Pmmn Ag3Sn(100) on Pm-3m Ni3Si(100); ML-r2SCAN+rVV10; interfacial contact potential -0.56 eV
cubic CoSi$_{2}$(111)/Heusler Co$_{2}$MnSn(111) stack; ML-r2SCAN+rVV10; interfacial contact potential 1.13 eV